Properties predicted by machine learning for materials that may not exist (not first-principles results):

formula; theory; remark; n-type SBH [eV]
P-3m1 ZrTe2(0001) on Pm-3m BaZrO3(110), fit 2; ML-r2SCAN+rVV10 with HSE06 band edges; this method failed a lab check; 2.44